Estimated by a model fitted to DFT

cubic Y2O3, Ti substituting for Y and Be on the Y sublattice on neighbouring sites / surrogate HSE06 (remark: shallow levels aren't counted) / (+1/0) level measured from the valence band maximum: 1.08 eV
alpha-GaN, Mo at a Ga site paired with a Ga_i interstitial / ML-HSE06 (remark: shallow levels aren't counted) / (+4/+3) level measured from the valence band maximum: 0.49 eV
monoclinic ZrO2 in P21/c, nearest-neighbour configuration of Li substituting for Zr and a single F interstitial / ML-estimated HSE06 (remark: shallow levels aren't counted) / transition level above valence band (-2/-4): 2.44 eV